Machine-learning estimates, not calculations

According to ML-r2SCAN+rVV10, cubic HfW$_2$(111) on a hexagonal Be(0001) substrate has an ideal work of separation of 4.47 J/m².
At the ML-r2SCAN+rVV10 level, cubic HoTe(100) on a hexagonal PtSn(10-11) substrate shows an ideal work of separation of 2.01 J/m².
According to ML-r2SCAN+rVV10, tetragonal HfO$_2$(100) on a monoclinic Cu$_2$SiS$_3$(010) substrate has an ideal work of separation of 1.91 J/m².
According to ML-r2SCAN+rVV10, TiSi-terminated Mn5Si3-type Ti$_5$Si$_3$(0001) with an Ag(111) overlayer (remark: this method has passed no lab check, and failed one on pairs that react) has an ideal work of separation of 2.29 J/m².
At the ML-r2SCAN+rVV10 level, cubic TiW(100) [bcc (100)] on a tetragonal SrO$_2$(001) substrate (remark: this method failed a lab check: work of separation) shows an ideal work of separation of 6.78 J/m².
According to ML-r2SCAN+rVV10, tetragonal Sn(101) on a tetragonal HgI$_2$(001) substrate (remark: this method failed a lab check: work of separation) has an ideal work of separation of 0.3 J/m².
According to ML-r2SCAN+rVV10, Pnma SrRuO3(100) on P63/mmc Hf(0001) has an ideal work of separation of 4.53 J/m².
According to ML-r2SCAN+rVV10, M′-fergusonite-type YTaO$_4$(010) with a Hf(0001) overlayer (remark: this method failed a lab check: a work of adhesion's change between two substrates) has an ideal work of separation of 1.75 J/m².
At the ML-r2SCAN+rVV10 level, hexagonal Hf(10-11) on an orthorhombic CuTe(001) substrate shows an ideal work of separation of 2.07 J/m².
At the ML-r2SCAN+rVV10 level, Fm-3m Cu(110) on Pm-3n Nb3Pt(100) shows an ideal work of separation of 3.86 J/m².
According to ML-r2SCAN+rVV10, hexagonal WC(10-10) on a hexagonal Os(10-10) substrate has an ideal work of separation of 5.5 J/m².
According to ML-r2SCAN+rVV10, hexagonal Zr$_5$Al$_3$C(10-10) on a tetragonal Sn(100) substrate has an ideal work of separation of 2.26 J/m².
At the ML-r2SCAN+rVV10 level, rhombohedral Bi(0001) on a cubic Cs(111) substrate shows an ideal work of separation of 0.48 J/m².
At the ML-r2SCAN+rVV10 level, cubic LaRh$_2$(110) on an orthorhombic La$_3$TaO$_7$(001) substrate (remark: this method failed a lab check: work of separation) shows an ideal work of separation of 1.73 J/m².
According to ML-r2SCAN+rVV10, tetragonal Pt$_2$Si(101) on an orthorhombic Pd$_7$Se$_4$(010) substrate has an ideal work of separation of 2.32 J/m².
At the ML-r2SCAN+rVV10 level, R32 Ni3Se2(10-11) on I4/mmm MoSi2(001) shows an ideal work of separation of 1.86 J/m².